MgCdSe2 (I-42d), neutral Se vacancy, Se-rich
functional: ML-r2SCAN+rVV10
E_form: 3.50 eV

Mo2O9Sr3 (P-1), neutral Mo monovacancy, Mo-rich limit
functional: ML-r2SCAN
E_form: 11.79 eV

O5Ti2Zr (Cmc21), neutral O monovacancy, O-rich limit
functional: ML-r2SCAN+U
E_form: 6.35 eV

Rb3In2Ag3Au4S6 (C2/m), neutral Ag vacancy, Ag-rich
functional: ML-r2SCAN+rVV10
E_form: 0.77 eV

Mn2O5YYb (P4/nmm), neutral O monovacancy, O-rich limit
functional: ML-r2SCAN+U
E_form: 4.39 eV

NiPdTi4 (P4/mmm), neutral Ti monovacancy, Ti-rich limit
functional: ML-r2SCAN
E_form: 2.48 eV

Ag3S4Ta (P-43m), neutral S monovacancy, S-rich limit
functional: ML-r2SCAN
E_form: 2.51 eV

Mg3V5O8 (R-3m), neutral O vacancy, O-rich
functional: ML-r2SCAN
E_form: 6.05 eV